Sr2Pt3SbO12 (R-3m, no. 166)
functional: ML-DFT-r2SCAN
volumetric mass density: 7.3 g cm⁻³

IrRh2Te2 (Ibam)
functional: ML-DFT-r2SCAN
volumetric mass density: 12 g cm⁻³

Si2Ga4RuIr (Amm2, no. 38)
functional: ML-DFT-r2SCAN
volumetric mass density: 8.5 g cm⁻³

Gd3Co6Sn4B2 (Imm2)
functional: ML-DFT-r2SCAN
volumetric mass density: 8.9 g cm⁻³

Ti3Ru2Sn3 (P-62m, no. 189)
functional: ML-DFT-r2SCAN
volumetric mass density: 8.2 g cm⁻³

CsSr4YAs4 (Pmn21, no. 31)
functional: ML-DFT-r2SCAN
volumetric mass density: 4.1 g cm⁻³

Sc(HCO2)3 (P-1)
functional: ML-r2SCAN+rVV10
volumetric mass density: 2.1 g cm⁻³

Ti2Mn14Al3Co12Hg2 (Pm)
functional: ML-DFT-r2SCAN
volumetric mass density: 7.9 g cm⁻³